Values estimated by a neural network for possibly hypothetical materials (not calculations)

When amorphous Ti0.3Zr0.26Hf0.25Ta0.19Ox is calculated with ML-r2SCAN+rVV10 (remark: a learned potential made the glass), the Young's modulus is 126 GPa. We ran ML-r2SCAN+rVV10 on amorphous Ta0.68Hf0.2Ti0.12Ox (remark: a learned potential made the glass) and found that its Young's modulus is 102 GPa. We ran ML-r2SCAN+rVV10 on amorphous Te0.64Ag0.26Ga0.1 (remark: a learned potential made the glass) and found that its Young's modulus is 32.3 GPa. When amorphous Ge0.6Te0.26As0.14 is calculated with ML-r2SCAN+rVV10 (remark: a learned potential made the glass), the Young's modulus is 44.6 GPa. When amorphous Ga0.69Mg0.15Zn0.09Ge0.07Ox is calculated with ML-r2SCAN+rVV10 (remark: a learned potential made the glass), the Young's modulus is 109 GPa. We ran ML-r2SCAN+rVV10 on amorphous Al49As38Zn13 oxide (remark: a learned potential made the glass) and found that its Young's modulus is 98 GPa. We ran ML-DFT (r2SCAN) on amorphous Al0.55Ta0.45 (remark: a learned potential made the glass; the modulus is about 15% above a fully relaxed glass's) and found that its Young's modulus is 158 GPa. When amorphous B12Ge11Ga56S21 is calculated with ML-r2SCAN+rVV10 (remark: a learned potential made the glass), the Young's modulus is 81 GPa. When amorphous indium oxynitride (InO0.571N0.619) is calculated with ML-r2SCAN+rVV10 (remark: a learned potential made the glass), the Young's modulus is 99 GPa. We ran ML-r2SCAN+rVV10 on amorphous SiH (atomic ratio Si:H = 64:36, ρ = 2.001 g/cm³) (remark: a learned potential made the glass) and found that its Young's modulus is 69 GPa. When amorphous La0.72Ta0.28Ox is calculated with ML-r2SCAN+rVV10 (remark: a learned potential made the glass), the Young's modulus is 84 GPa. When amorphous SiCNH (atomic ratio Si:C:N:H = 64:20:8:8, ρ = 2.238 g/cm³) is calculated with ML-r2SCAN+rVV10 (remark: a learned potential made the glass), the Young's modulus is 122 GPa. We ran ML-r2SCAN+rVV10 on amorphous Zr78In11Ga11 oxide (remark: a learned potential made the glass) and found that its Young's modulus is 134 GPa. We ran ML-r2SCAN+rVV10 on amorphous C45La38W17 oxide (remark: a learned potential made the glass) and found that its Young's modulus is 51.7 GPa. When amorphous Ni0.67Ir0.17Zr0.1Ta0.06 is calculated with ML-DFT (r2SCAN) (remark: a learned potential made the glass; the modulus is about 15% above a fully relaxed glass's), the Young's modulus is 137 GPa. When amorphous N87Si9H4 at 2.803 g/cm³ is calculated with ML-r2SCAN+rVV10 (remark: a learned potential made the glass), the Young's modulus is 281 GPa.